These calculated values have been blurred a little, so none is exact.

In the case of As in a void of the film (site 1, with 3 Ti and 5 Ge as neighbours) at a contact of amorphous Ti0.50Ge0.50 on Ge, sample 1, the shift of the electron barrier from approximate r2SCAN (VASP, unrelaxed, k points: 4) is -0.02 eV.
The predicted shift of the electron barrier for Si-site As at the junction of amorphous Ti$_{0.50}$Si$_{0.50}$ with Si (wide sample no. 4, plane 1, site no. 6, local environment: 4 Ti, 3 Si), using approximate HSE06 with spin–orbit coupling, is 0.19 eV.
The short answer is that the approximate r2SCAN (Ansatz, on VASP's structure) shift of the electron barrier for silicon contacted by amorphous Ti$_{0.50}$Si$_{0.50}$ (sample 3) with P in place of Si at site 1 of plane 4 (4 neighboring Si atoms) is -0.33 eV.
The shift of the electron barrier obtained with approximate r2SCAN (VASP, relaxed, cells: 2) for sample 2 of silicon contacted by amorphous Ti$_{0.33}$Si$_{0.67}$ with the Si atom at site 4 of plane 2 (adjacent to 1 Ti and 4 Si) replaced by P is -0.1 eV.
Next is silicon contacted by amorphous Ti$_{0.50}$Si$_{0.50}$ (sample 26) with B in place of Si at site 1 of plane 5 (4 neighboring Si atoms), where approximate r2SCAN (VASP, relaxed, k points: 4) puts the shift of the electron barrier at about 0.82 eV.
The shift of the electron barrier obtained with approximate r2SCAN (VASP, relaxed) for B_Ge on the film side of the a-Ti$_{0.33}$(Si,Ge)0.67/Si$_{0.5}$Ge$_{0.5}$ interface (site 4, coordinated by 4 Ti and 3 Si, sample 2) is -0.05 eV.
Approximate r2SCAN (VASP, relaxed) | Se for Si in the film (site 4, with 6 Ti and 1 Si as neighbours) at a contact of amorphous Ti0.50Si0.50 on Si, sample 6 | shift of the electron barrier | about -0.01 eV
Evaluating the shift of the electron barrier for Ga for Si in plane 2 (site 1, with 4 Si as neighbours) at a contact of amorphous Ti0.50Si0.50 on Si, sample 14 with approximate r2SCAN (VASP, relaxed) gives about 0.0 eV.
Our approximate HSE06 with spin–orbit coupling estimate of the shift of the electron barrier for In substituting for Si in the film (site 10, 5 Ti and 3 Si neighbors) of the amorphous Ti$_{0.50}$Si$_{0.50}$/Si contact (wide sample 6) is about -0.15 eV.
Method: approximate HSE06 with spin–orbit coupling; property: shift of the electron barrier; structure: the Si$_{0.5}$Ge$_{0.5}$/amorphous Ti$_{0.33}$(Si,Ge)0.67 interface (sample 4) with Sn in place of Si at site 2 of layer 3 (neighboring atoms: 1 Ge and 3 Si); value: 0.04 eV.
Approximate HSE06 (Ansatz, unrelaxed) | the P_Si defect at film site 11 of Si/a-Ti$_{0.50}$Si$_{0.50}$ interface sample 14 (coordination environment: 8 Ti, 1 Si) | shift of the electron barrier | about 0.1 eV
Here the shift of the electron barrier for substitutional Sb on Si site 6 (4 Ti, 1 Ge and 1 Si neighbors) in the amorphous Ti$_{0.50}$(Si,Ge)0.50 contact layer on Si$_{0.5}$Ge$_{0.5}$ (sample 12) is given by approximate r2SCAN (VASP, relaxed, force limit: 0.01) as -0.2 eV.
The shift of the electron barrier that approximate r2SCAN (VASP, relaxed, k points: 4) assigns to Ga for Si in plane 3 (site 1, with 4 Si as neighbours) at a contact of amorphous Ti0.50Si0.50 on Si, sample 7 is 0.35 eV.
For Se for Si in plane 2 (site 1, with 4 Si as neighbours) at a contact of amorphous Ti0.50Si0.50 on Si, sample 19, the approximate HSE06 with spin–orbit coupling shift of the electron barrier is -0.3 eV.
The entry for indium incorporated interstitially in an amorphous Ti$_{0.50}$Ge$_{0.50}$ film contacting Ge (site 3 of sample 2, with 2 titanium and 8 germanium neighbors) records the approximate r2SCAN (Ansatz, on VASP's structure, k points: 4) shift of the electron barrier as about -0.1 eV.
Property: shift of the electron barrier; system: As replacing Ge at site 4 of an amorphous Ti$_{0.62}$(Si,Ge)0.38 film in contact with Si$_{0.5}$Ge$_{0.5}$ (sample 1, coordination: 4 Ti, 1 Ge, 2 Si); approximate HSE06 with spin–orbit coupling value: -0.13 eV.
For silicon contacted by amorphous Pt$_{0.50}$Si$_{0.50}$ (sample 2) with Sn in place of Si at site 1 of plane 2 (4 neighboring Si atoms), approximate HSE06 with spin–orbit coupling gives the shift of the electron barrier as -0.10 eV.
With exchange and correlation described by approximate r2SCAN (VASP, relaxed), the shift of the electron barrier for the Si$_{0.5}$Ge$_{0.5}$/amorphous Ti$_{0.33}$(Si,Ge)0.67 interface (sample 4) with C in place of Si at site 1 of layer 4 (neighboring atoms: 1 Ge and 3 Si) is about 0.00 eV.
